At the ML-r2SCAN+rVV10 on a learned potential's paths level, Na interstitial migration in NaSrHgBi in Amm2, No. 38 (ion charge: 3, path: the easiest) shows a migration energy of 0.16 eV. According to ML-HSE06 on a learned potential's paths, Ag vacancy (V_Ag) diffusion in Ag3Si in P-4m2, No. 115 (path: the easiest) has a migration energy of 0.27 eV. At the ML-HSE06 on a learned potential's paths level, Ga interstitial migration in TcOsGa2AlGe in C2/c, No. 15 (path: the easiest) shows a migration energy of 0.69 eV. At the ML-r2SCAN on a learned potential's paths level, O vacancy (V_O) diffusion in BaMgO2 in Fm-3m, No. 225 (ion charge: -2, path: the easiest) shows a migration energy of 0.53 eV. At the ML-r2SCAN+rVV10 on a learned potential's paths level, Cd interstitial migration in Cs2Cd6Te7 in P42nm, No. 102 (ion charge: 1, path: the easiest) shows a migration energy of 0.46 eV. At the ML-HSE06 on a learned potential's paths level, Se vacancy (V_Se) diffusion in LaYSe3 in R3c, No. 161 (ion charge: -2, path: the easiest) shows a migration energy of 0.84 eV. At the ML-r2SCAN on a learned potential's paths level, N interstitial migration in C3H4N2OS in P21/c, No. 14 (ion charge: 1, path: the easiest) shows a migration energy of 0.60 eV. At the ML-HSE06 on a learned potential's paths level, O migration by the vacancy mechanism in Ni3SmAlO6 in R-3c (charge: -2, path: the easiest) shows a migration energy of 0.67 eV.